Estimated by a model fitted to DFT

formula & functional & remark & W$_{sep}$ [J/m^2] \\
\hline
fcc Al(110)/rhombohedral KYS$_2$(10$\bar{1}$4) stack & ML-r2SCAN+rVV10 & this method failed a lab check: work of separation & 0.7 \\
hexagonal Sr(0001)/cubic ZnS(110) stack & ML-r2SCAN+rVV10 & this method failed a lab check: work of separation & 1.07 \\
rhombohedral GeSb$_2$Te$_4$(0001)/cubic CdSe(111)A stack & ML-r2SCAN+rVV10 & - & 0.29 \\
cubic LaSn$_3$(110)/hexagonal Ta$_2$GaC(0001) stack & ML-r2SCAN+rVV10 & - & 2.82 \\
delafossite PtCoO$_2$(0001)/tetragonal TaO$_2$(101) stack & ML-r2SCAN+rVV10 & - & 4.81 \\
cubic Mo$_3$Ga(111)/monoclinic NbAs$_2$(10$\bar{1}$) stack & ML-r2SCAN+rVV10 & - & 3.04 \\
cubic LaH$_2$(110)/cubic Mg$_2$Sn(110) stack & ML-r2SCAN+rVV10 & this method failed a lab check: work of separation & 1.22 \\
α-MoGe$_2$(001)/rhombohedral ZnPtF$_6$(01$\bar{1}$2) stack & ML-r2SCAN+rVV10 & this method failed a lab check: work of separation & 1.43 \\
tetragonal Ni$_3$P(100)/tetragonal MoSi$_2$(001) stack & ML-r2SCAN+rVV10 & - & 3.59 \\
Fm-3m Ca(111) on I4/mmm TiH2(112) & ML-r2SCAN+rVV10 & - & 1.44 \\
cubic CoAl(110)/half-Heusler VFeSb(100) stack & ML-r2SCAN+rVV10 & this method failed a lab check: work of separation & 2.72 \\
cubic Ir$_3$Ge$_7$(110)/cubic TbHg(110) stack & ML-r2SCAN+rVV10 & - & 2.61 \\
orthorhombic BeSiN$_2$(010)/orthorhombic Sr$_2$Ge(100) stack & ML-r2SCAN+rVV10 & - & 1.45 \\
Pm-3m NdB6(111) on Pm-3m Cu3Au(111) & ML-r2SCAN+rVV10 & - & 2.04 \\
orthorhombic CoGe$_2$(110)/hexagonal Cr$_2$AlC(10$\bar{1}$0) stack & ML-r2SCAN+rVV10 & - & 2.54 \\
tetragonal K$_2$MgH$_4$(001)/chalcopyrite MgGeP$_2$(110) stack & ML-r2SCAN+rVV10 & - & 0.49 \\